Estimates from a network trained on simulations (not first-principles results).

At the ML-r2SCAN level, intermetallic Ti3Pd (#123) shows a longitudinal elastic wave velocity (v_l) of 5.60 km s⁻¹.
At the ML-r2SCAN level, Mg2Ge5N8 (Cc) shows a maximum energy harvesting figure of merit of 1.09 GPa.
At the ML-HSE06 level, CuAl4O8H3 (P21) shows a clamped-ion polarisability of 12.9 Å³ per formula unit.
At the ML-r2SCAN level, intermetallic Sr11Ca12Ga2Cu4 (#166) shows an A_U of 0.62.
At the ML-r2SCAN level, Tl2U3O20Mn4 (#2) shows an estimated minimum direct band gap with spin-orbit coupling of 1.36 eV.
According to ML-r2SCAN, SiNi3GeMo3Rh3 (#12) has a Fermi-level spin polarization magnitude of 2.1 %.
According to ML-r²SCAN+rVV10, C14H12InY5O8 (#41) has an effective hole mass for density of states calculations of 5.0 m₀.
According to ML-r2SCAN, calcium zinc gallium germanide (CaZnGaGe2) (#119) has a minimum Drude plasma frequency over polarization directions of 3.68 eV.
At the ML-r²SCAN+U shifted to the HSE06 gap level, FeV3TiMg14O20 (#123) shows a direct absorption onset at α = 1 μm⁻¹ of 3.10 eV.
At the ML-r²SCAN shifted to the HSE06 gap + spin-orbit coupling level, NaAtO2Br2 (Cmcm) shows an optical anisotropy Δn (589 nm) of 0.78.
According to ML-r²SCAN+rVV10 shifted to the HSE06 gap, SrY2S4 (Cccm) has an estimated absorption threshold measured from the band-gap energy of 0.800 eV.
At the ML-r²SCAN+rVV10 level, the Ti5Si3(10-10)/HfSe3(001) interface shows a shortest interatomic distance across the interface of 2.47 angstrom.